1. orthorhombic BaAu2P4(011) covered by cubic CoGa(110): ML-r²SCAN+rVV10 (remark: this method failed a lab check) work of separation 1.9 J/m²
2. TiO2(110) [P4_2/mnm] covered by monoclinic Nb2Se(100): ML-r²SCAN+rVV10 (remark: this method failed a lab check) work of separation 1.3 J/m²
3. rhombohedral RbTmO2(10-14) covered by hexagonal GaS(0001): ML-r²SCAN+rVV10 (remark: this method failed a lab check) work of separation 0.3 J/m²
4. orthorhombic Ag3Sn(100) covered by rhombohedral LiPb(01-12): ML-r²SCAN+rVV10 (remark: this method failed a lab check) work of separation 1.2 J/m²
5. I4/mmm In(101) on R-3m NaYS2(10-14): ML-r²SCAN+rVV10 (remark: this method failed a lab check) work of separation 0.5 J/m²
6. Pnma Pd3B(001) on Pm-3m Ca3SnO(110): ML-r²SCAN+rVV10 (remark: this method failed a lab check) work of separation 1.9 J/m²
7. orthorhombic InSbS3(001) covered by cubic RbGeI3(110): ML-r²SCAN+rVV10 (remark: this method failed a lab check) work of separation 0.2 J/m²
8. cubic CdS(111)B covered by tetragonal PdS(101), coincidence cell 3: ML-r²SCAN+rVV10 (remark: this method failed a lab check) work of separation 1.0 J/m²
9. tetragonal CuInS2(110) covered by antifluorite Na2Te(110), coincidence cell 2: ML-r²SCAN+rVV10 (remark: this method failed a lab check) work of separation 0.6 J/m²
10. cubic BAs(110) covered by rosiaite-type PbSb2O6(10-12): ML-r²SCAN+rVV10 (remark: this method failed a lab check) work of separation 1.7 J/m²
11. hexagonal SrAs(10-10) covered by cubic SrN2O6(110): ML-r²SCAN+rVV10 (remark: this method failed a lab check) work of separation 1.0 J/m²
12. orthorhombic Sr2In2O5(100) covered by α-Pt2Si(112): ML-r²SCAN+rVV10 (remark: this method failed a lab check) work of separation 2.3 J/m²
13. cubic GaN(110) covered by zinc-blende AlSb(110), coincidence cell 2: ML-r²SCAN+rVV10 (remark: this method failed a lab check) work of separation 1.4 J/m²
14. delafossite PtCoO2(0001) covered by bcc Na(110), coincidence cell 3: ML-r²SCAN+rVV10 (remark: this method failed a lab check) work of separation 3.2 J/m²
15. cubic ZnS(110) covered by β-W(100): ML-r²SCAN+rVV10 (remark: this method failed a lab check) work of separation 2.4 J/m²
16. AlB2-type YSi2(11-20) covered by orthorhombic AuSn4(110): ML-r²SCAN+rVV10 (remark: this method failed a lab check) work of separation 1.1 J/m²
17. trigonal Ta2C(0001) covered by hexagonal TiB2(0001): ML-r²SCAN+rVV10 (remark: this method failed a lab check) work of separation 7.0 J/m²
18. cubic CdSe(100) covered by hexagonal InN(0001)A: ML-r²SCAN+rVV10 (remark: this method failed a lab check) work of separation 2.1 J/m²
19. fcc Cu(100) covered by tetragonal ZnSnAs2(101), coincidence cell 2: ML-r²SCAN+rVV10 (remark: this method failed a lab check) work of separation 1.8 J/m²
20. cubic MgPd(111) covered by fluorite-type PrH2(111): ML-r²SCAN+rVV10 (remark: this method failed a lab check) work of separation 2.0 J/m²
21. Pm-3n V3Sn(100) on Pnma LaRhO3(100), fit 2: ML-r²SCAN+rVV10 (remark: this method failed a lab check) work of separation 4.2 J/m²
22. marcasite-type OsSb2(010) covered by tetragonal BaWO4(101): ML-r²SCAN+rVV10 (remark: this method failed a lab check) work of separation 0.3 J/m²
23. cubic Ge(111) covered by cubic YP(100), coincidence cell 2: ML-r²SCAN+rVV10 (remark: this method failed a lab check) work of separation 1.3 J/m²
24. trigonal Ge2Sb2Te5(0001) covered by cubic LaTe(100): ML-r²SCAN+rVV10 (remark: this method failed a lab check) work of separation 0.8 J/m²
25. rhombohedral BiFeO3(11-20) covered by oP10-CrB4(101): ML-r²SCAN+rVV10 (remark: this method failed a lab check) work of separation 2.5 J/m²
26. P63/mmc GaSe(0001) on Pnma BaSi2O5(100): ML-r²SCAN+rVV10 (remark: this method failed a lab check) work of separation 0.2 J/m²
27. orthorhombic TiGe2(010) covered by orthorhombic RuP2(010): ML-r²SCAN+rVV10 (remark: this method failed a lab check) work of separation 2.2 J/m²
28. cubic BeSe(110) covered by tetragonal La2O2Te(102), coincidence cell 2: ML-r²SCAN+rVV10 (remark: this method failed a lab check) work of separation 0.4 J/m²
29. tetragonal SnO(001) covered by cubic CaS(100): ML-r²SCAN+rVV10 (remark: this method failed a lab check) work of separation 0.3 J/m²
30. B2 TbMg(110) covered by orthorhombic Si2N2O(110): ML-r²SCAN+rVV10 (remark: this method failed a lab check) work of separation 2.7 J/m²
31. Pm-3m ScPt(110) on R-3m Ba3As2O8(01-12): ML-r²SCAN+rVV10 (remark: this method failed a lab check) work of separation 1.2 J/m²
32. F-43m ZnS(110) on Fm-3m TiN(100), fit 2: ML-r²SCAN+rVV10 (remark: this method failed a lab check) work of separation 0.7 J/m²